According to ML-r2SCAN, quasi-harmonic to first order, LuNbO4 (lutetium orthoniobate) [Pmm2, #25] has a r2SCAN-calculated average linear thermal expansivity at T = 300 K of 8.1 10⁻⁶/K.

According to ML-HSE06+SOC, the In0.4375Ga0.5625As0.9375Sb0.0625/InxGa1−xP (x = 0.8125) heterojunction, (001) orientation, at the in-plane lattice constant of AlAs0.5625P0.4375 (remark: this method failed a lab check) has a ΔEv (In0.4375Ga0.5625As0.9375Sb0.0625 relative to In0.8125Ga0.1875P) of 0.66 eV.

According to ML-r2SCAN, PtO8 [I4/mmm, #139] has an ωp of 1.55 eV.

According to ML-r2SCAN+D3, amorphous Ge10Se62Te28 (remark: a learned potential made the glass) has a formation energy per atom (ΔEf) of 0.01 eV per atom.